Estimates, from a fitted model

Columns: ML-estimated band gap [eV]; ML-estimated static dielectric constant; ML-estimated melting temperature [K]
Y<sub>21</sub>Na<sub>6</sub>Te<sub>34</sub>Cl, 1.4, 15.8, 1573
AlCs<sub>3</sub>Se<sub>3</sub>, 3.3, 7.3, 1001
Sr<sub>2</sub>P<sub>2</sub>Se<sub>5</sub>, 2.1, 12.7, 1066
CuMgP2O7, 3.4, 7.1, 1362
Ag<sub>3</sub>TaS<sub>3.32</sub>Se<sub>0.68</sub>, 2.5, 5.7, 1105
Eu<sub>2</sub>Se<sub>2</sub>PbS<sub>2</sub>, 1.0, 22.4, 1487
Te<sub>4</sub>Ga<sub>0.2</sub>Bi<sub>2</sub>Pb<sub>0.8</sub>, 0.26, 147, 864
NaSeO4, 4.3, 6.7, 595
Ba<sub>3</sub>BSbO<sub>7</sub>, 3.8, 14.5, 1756
Sn<sub>2</sub>CrEuO<sub>7</sub>, 2.6, 16.4, 1915
K<sub>2</sub>RbP, 1.1, 13.7, 878
LaNa<sub>3</sub>As<sub>2</sub>Se<sub>6</sub>, 1.7, 16.8, 921
Ce2CuPS10, 2.1, 10.0, 1102
V<sub>2</sub>Sr<sub>3</sub>O<sub>5</sub>F<sub>4</sub> (I4/mmm, No. 139), 1.7, 21.8, 1630
PtLi<sub>2</sub>S<sub>3</sub> (P2<sub>1</sub>/m, No. 11), 1.5, 12.5, 1100
SnAg<sub>3</sub>Ga<sub>3</sub>S<sub>8</sub>, 2.3, 9.5, 1135